Estimates, from a fitted model

For each compound: ML-estimated volume per atom [Å³]; ML-estimated total thermal conductivity [W/(cm K)]
AgInH₄O₆: 10.2, 0.0245
MnAg₆Te₄: 24, 0.00301
CsAsRuO₄: 17.9, 0.0206
Cs₃YC₃O₁₂: 17.7, 0.0101
SrSc0.3Al3.7O7: 12.8, 0.0317
Eu₃RuBr₃O₄: 19.6, 0.0239
Na₂OsBr₆: 29, 0.0077
Br5H9Si: 18.6, 0.0113